ML-r²SCAN+rVV10 gives a cubic HfRu (110)/trigonal Ge₂As₂Te₅ (0001) junction (remark: this method failed a lab check) a work of separation W_sep of 1.95 J m⁻².
ML-r²SCAN gives Al₃Ni₁₆Ag₁₆Pt₂₁ [R-3, no. 148] a predicted electronic band gap of 0.00 eV.
ML-r²SCAN+rVV10 with HSE06 band edges gives a V_Cr center in BaCrS₂ [P4/nmm, no. 129] (growth conditions giving the lowest defect formation energy) (remark: further charges may be stable) a defect formation energy E^f for a mid-gap Fermi level of 0.37 eV.
ML-r²SCAN with HSE06 band edges predicts that a La_Ca center in CaCuP [P6₃/mmc, no. 194] (growth conditions giving the lowest defect formation energy) (remark: further charges may be stable) has a defect formation energy E^f for a mid-gap Fermi level of 0.78 eV.